glassy Ta49C12N8H31 (density 2.372 g/cm³) / ML-r2SCAN with HSE06's shift (remark: a learned potential made the glass; this method failed a lab check) / refractive index at 633 nm: 2.75
glassy (SiO2)0.604(MgO)0.354(Li2O)0.042 / ML-r2SCAN with HSE06's shift (remark: a learned potential made the glass; this method failed a lab check) / refractive index at 633 nm: 1.554
glassy Si76N24 (at.%, density 2.433 g/cm³) / ML-r2SCAN with HSE06's shift (remark: a learned potential made the glass; this method failed a lab check) / refractive index at 633 nm: 3.65
glassy (HfO2)0.667(Sc2O3)0.212(TiO2)0.121 / ML-r2SCAN with HSE06's shift (remark: a learned potential made the glass; this method failed a lab check) / refractive index at 633 nm: 2.121
amorphous Zr61W25In14 oxide / ML-r2SCAN with HSE06's shift (remark: a learned potential made the glass; this method failed a lab check) / refractive index at 633 nm: 2.113
glassy (SiO2)0.75(B2O3)0.212(Al2O3)0.037 / ML-r2SCAN with HSE06's shift (remark: a learned potential made the glass; this method failed a lab check) / refractive index at 633 nm: 1.462
glassy (SiO2)0.601(Y2O3)0.28(B2O3)0.119 / ML-r2SCAN with HSE06's shift (remark: a learned potential made the glass; this method failed a lab check) / refractive index at 633 nm: 1.711
glassy (B2O3)0.224(TiO2)0.406(Al2O3)0.175(SiO2)0.196 / ML-r2SCAN with HSE06's shift (remark: a learned potential made the glass; this method failed a lab check) / refractive index at 633 nm: 1.774
amorphous Y62La16Hf16Si6 oxide / ML-r2SCAN with HSE06's shift (remark: a learned potential made the glass; this method failed a lab check) / refractive index at 633 nm: 1.989
melt-quenched amorphous W41Ti33Fe26 (density 2.738 g/cm³) / ML-r2SCAN with HSE06's shift (remark: a learned potential made the glass; this method failed a lab check) / refractive index at 633 nm: 2.66
amorphous Si84Ca16 oxynitride with 30% N / ML-r2SCAN with HSE06's shift (remark: a learned potential made the glass; this method failed a lab check) / refractive index at 633 nm: 1.684
amorphous Se86Zn14 oxide / ML-r2SCAN with HSE06's shift (remark: a learned potential made the glass; this method failed a lab check) / refractive index at 633 nm: 1.876